Estimated by a model fitted to DFT

estimated hybrid DFT (HSE06) gives the hafnium–vacancy complex (Hf$_{Si}$–V$_{Si}$) in β-Si$_3$N$_4$ (remark: shallow levels aren't counted) a (0/1−) defect level above the top of the valence band of 1.06 eV. ML-hybrid DFT (HSE06) predicts that the chlorine–silicon complex (Cl$_{Se}$–Si$_{W}$) in 2H-WSe$_2$ has a binding energy for Cl$_{Se}$ (q = +1) + Si$_{W}$ (q = -1) -> (Cl$_{Se}$-Si$_{W}$) (q = 0) (energy released on pairing) of 0.86 eV. ML-estimated DFT (r2SCAN) gives hafnium interstitial migration in zircon-type ZrSiO$_4$ (q=+4) a migration barrier of 1.42 eV. ML-estimated hybrid DFT (HSE06) predicts that interstitial Cu next to interstitial Si in Si2N2O (Cmc21) has a binding energy for Cu$_{i}$ (q = +1) + Si$_{i}$ (q = 0) -> (Cu$_{i}$-Si$_{i}$) (q = +1) (energy released on pairing) of 1.12 eV. ML-predicted hybrid DFT (HSE06) gives B on Al's site next to Zn on Al's site in α-Al2O3 (R-3c) a binding energy for B$_{Al}$ (q = +1) + Zn$_{Al}$ (q = 0) -> (B$_{Al}$-Zn$_{Al}$) (q = +1) (energy released on pairing) of 0.58 eV. ML-estimated hybrid DFT (HSE06) predicts that the boron–carbon complex (B$_{Hf}$–C$_{O}$) in monoclinic HfO$_2$ (P2$_1$/c) (remark: shallow levels aren't counted) has a (5+/3+) defect level above the top of the valence band of 2.02 eV. ML-estimated DFT (r2SCAN) gives chromium interstitial migration in α-quartz GeO$_2$ (q=+1) a migration barrier of 0.4 eV. ML-hybrid DFT (HSE06) gives In on Al's site next to Zr on Al's site in zinc-blende AlAs (F-43m) a binding energy for Fermi level in the middle of the gap (energy released on pairing) of 0.04 eV. estimated hybrid DFT (HSE06) predicts that Ca on B's site next to interstitial Cu in h-BN (P63/mmc) (remark: shallow levels aren't counted) has a (0/2−) defect level above the top of the valence band of 5.37 eV. estimated hybrid DFT (HSE06) predicts that the niobium–vacancy complex (Nb$_{Al}$–V$_{Al}$) in rhombohedral LaAlO$_3$ (remark: shallow levels aren't counted) has a (2+/1−) defect level below the bottom of the conduction band of 4.5 eV. ML-predicted hybrid DFT (HSE06) predicts that Ge migration by the vacancy mechanism in MgO (Fm-3m) (rock-salt, on Mg's site, paired with a vacancy of Mg, charge 0) has a migration barrier of 2.57 eV. ML-estimated hybrid DFT (HSE06) gives the carbon–gallium complex (C$_{O}$–Ga$_{Zn}$) in wurtzite ZnO (P6$_3$mc) (remark: shallow levels aren't counted) a (3+/1+) defect level above the top of the valence band of 0.22 eV. ML-estimated DFT (r2SCAN) predicts that bismuth interstitial migration in zinc-blende GaP (q=+3) has a migration barrier of 1.47 eV. ML-estimated hybrid DFT (HSE06) gives the lithium–nickel complex (Li$_{Al}$–Ni$_{i}$) in wurtzite AlN (remark: shallow levels aren't counted) a (1+/0) defect level above the top of the valence band of 0.9 eV. surrogate hybrid DFT (HSE06) gives Nb on Ga's site next to interstitial Be in wurtzite GaN (P63mc) a binding energy for neutral pair from neutral constituents (energy released on pairing) of 0.81 eV. ML-hybrid DFT (HSE06) predicts that the nitrogen–platinum complex (N$_{C}$–Pt$_{C}$) in 4H-SiC (P6$_3$mc) (remark: shallow levels aren't counted) has a (1+/0) defect level above the top of the valence band of 1.86 eV.